Surrogate-model predictions

1. 3C-SiC (space group F-43m), Ag on C's site next to Sn on C's site: ML-HSE06 binding energy E_b for Ag(C)^{•} + Sn(C)^{×} → (Ag(C)–Sn(C))^{•} (energy cost of separating the pair) 0.9 eV
2. rutile titanium dioxide, complex of Ti-site Na and a vacancy on the O sublattice: estimated HSE06 binding energy E_b for Fermi level at the host's own trapped hole's level (energy cost of separating the pair) 0.58 eV
3. α-quartz silica, complex of Si-site Sc and the N interstitial: surrogate HSE06 binding energy E_b for E_F = E_v + E_g/2 (energy cost of separating the pair) 0.61 eV
4. 2H-aluminum nitride, complex of N-site O and the O interstitial: surrogate HSE06 binding energy E_b for O(N)^{•} + O(i)^{×} → (O(N)–O(i))^{•} (energy cost of separating the pair) 0.45 eV
5. m-hafnia, complex of Hf-site Ti and the Na interstitial: ML-HSE06 binding energy E_b for Ti(Hf)^{•} + Na(i)^{•} → (Ti(Hf)–Na(i))^{••} (energy cost of separating the pair) 0.31 eV
6. alpha-aluminum oxide, complex of Al-site Ca and Al-site Hf: surrogate HSE06 binding energy E_b for p-type limit, E_F = E_v (energy cost of separating the pair) -0.18 eV
7. monoclinic zirconium dioxide (space group P21/c), complex of Zr-site B and the Cr interstitial: surrogate HSE06 binding energy E_b for B(Zr)′ + Cr(i)^{•} → (B(Zr)–Cr(i))^{×} (energy cost of separating the pair) 1.63 eV
8. B4 zinc oxide, complex of Zn-site Zr and the Mn interstitial: ML-HSE06 binding energy E_b for Zr(Zn)^{••} + Mn(i)^{••} → (Zr(Zn)–Mn(i))^{••••} (energy cost of separating the pair) -1.63 eV
9. diamond cubic silicon, complex of substitutional Zn and the vanadium interstitial: estimated HSE06 binding energy E_b for neutral pair from neutral constituents (energy cost of separating the pair) 2.62 eV
10. β-Si3N4 (space group P63/m), B on Si's site next to Sn on Si's site: surrogate HSE06 binding energy E_b for B(Si)^{×} + Sn(Si)^{×} → (B(Si)–Sn(Si))^{×} (energy cost of separating the pair) 0.32 eV
11. germanium-I, complex of substitutional Au and substitutional Te: estimated HSE06 binding energy E_b for E_F = E_v + E_g/2 (energy cost of separating the pair) 1.28 eV
12. zinc-blende indium phosphide, complex of In-site Be and the Na interstitial: ML-predicted HSE06 binding energy E_b for Be(In)′ + Na(i)^{•} → (Be(In)–Na(i))^{×} (energy cost of separating the pair) 0.39 eV
13. hexagonal La2O3 (space group P-3m1), P on La's site next to interstitial Cr: ML-estimated HSE06 binding energy E_b for n-type limit, E_F = E_c (energy cost of separating the pair) 1.18 eV
14. tungstenite (tungsten disulfide) (space group P63/mmc), complex of S-site O and the Li interstitial: ML-predicted HSE06 binding energy E_b for O(S)^{×} + Li(i)^{•} → (O(S)–Li(i))^{•} (energy cost of separating the pair) 0.06 eV
15. hafnon (hafnium silicate), complex of Si-site La and Si-site Ta: estimated HSE06 binding energy E_b for La(Si)^{×} + Ta(Si)^{•} → (La(Si)–Ta(Si))^{•} (energy cost of separating the pair) 0.31 eV
16. cubic diamond (carbon), complex of substitutional As and substitutional Ru: ML-estimated HSE06 binding energy E_b for neutral pair from neutral constituents (energy cost of separating the pair) 2.84 eV
17. cubic Y2O3 (space group Ia-3), P on Y's site next to interstitial Li: surrogate HSE06 binding energy E_b for P(Y)^{••} + Li(i)^{•} → (P(Y)–Li(i))^{•••} (energy cost of separating the pair) 0.16 eV
18. β-gallium(III) oxide, complex of a vacancy on the O sublattice and the Ni interstitial: estimated HSE06 binding energy E_b for V(O)^{••} + Ni(i)^{•} → (V(O)–Ni(i))^{•••} (energy cost of separating the pair) -0.56 eV
19. ordered Hf0.5Zr0.5O2 (space group Pc), complex of the Cr interstitial and the Mn interstitial, modeled as an ordered alloy: estimated HSE06 binding energy E_b for Fermi level at the host's own trapped hole's level (energy cost of separating the pair) -3.13 eV
20. hexagonal boron nitride, complex of B-site Mg and B-site Y: ML-predicted HSE06 binding energy E_b for p-type limit, E_F = E_v (energy cost of separating the pair) 1.17 eV
21. bixbyite In2O3 (space group Ia-3), P on O's site next to S on O's site: ML-predicted HSE06 binding energy E_b for Fermi level at the host's own trapped hole's level (energy cost of separating the pair) -4.23 eV
22. CaF2 (space group Fm-3m), S on F's site next to Se on F's site: estimated HSE06 binding energy E_b for S(F)^{•••} + Se(F)^{•} → (S(F)–Se(F))^{••••} (energy cost of separating the pair) 1.6 eV
23. 2H-tungsten diselenide, complex of Se-site I and the H interstitial: estimated HSE06 binding energy E_b for n-type limit, E_F = E_c (energy cost of separating the pair) 0.04 eV
24. zinc-blende Si0.5Ge0.5, complex of Ge-site Ag and Si-site As, modeled as an ordered alloy: ML-predicted HSE06 binding energy E_b for Ag(Ge)^{×} + As(Si)^{•} → (Ag(Ge)–As(Si))^{•} (energy cost of separating the pair) 0.52 eV
25. MgO (space group Fm-3m), Ag on Mg's site next to S on O's site: ML-HSE06 binding energy E_b for Ag(Mg)^{•} + S(O)^{×} → (Ag(Mg)–S(O))^{•} (energy cost of separating the pair) 1.06 eV
26. cuprite (copper(I) oxide), complex of Cu-site Hf and a vacancy on the Cu sublattice: ML-HSE06 binding energy E_b for n-type limit, E_F = E_c (energy cost of separating the pair) 0.51 eV
27. tetragonal STO (space group I4/mcm), complex of Ti-site Al and Sr-site Zn: ML-estimated HSE06 binding energy E_b for Al(Ti)^{•} + Zn(Sr)^{•} → (Al(Ti)–Zn(Sr))^{••} (energy cost of separating the pair) 0.35 eV
28. molybdenite (molybdenum disulphide) (space group P63/mmc), complex of the H interstitial and the Ni interstitial: ML-HSE06 binding energy E_b for H(i)^{•} + Ni(i)^{×} → (H(i)–Ni(i))^{•} (energy cost of separating the pair) 0.25 eV
29. sinoite (disilicon dinitride oxide), complex of Si-site B and Si-site Sr: ML-estimated HSE06 binding energy E_b for B(Si)^{×} + Sr(Si)^{•} → (B(Si)–Sr(Si))^{•} (energy cost of separating the pair) 1.85 eV
30. zinc-blende gallium antimonide (space group F-43m), complex of Sb-site Br and Sb-site Se: ML-predicted HSE06 binding energy E_b for Br(Sb)^{×} + Se(Sb)^{•} → (Br(Sb)–Se(Sb))^{•} (energy cost of separating the pair) 0.27 eV
31. α-quartz germania, complex of O-site Cl and Ge-site Sn: estimated HSE06 binding energy E_b for Cl(O)^{•} + Sn(Ge)^{×} → (Cl(O)–Sn(Ge))^{•} (energy cost of separating the pair) 0.1 eV
32. rhombohedral LAO, complex of Al-site Mg and the vanadium interstitial: surrogate HSE06 binding energy E_b for E_F = E_v + E_g/2 (energy cost of separating the pair) 0.63 eV